Estimates from a network trained on simulations for real and hypothetical materials (not simulated directly)

ML-r2SCAN run on K₂LiAlAsP (space group Ibam) (remark: without LO-TO splitting) finished: highest-frequency Γ mode without LO–TO splitting = 415 1/cm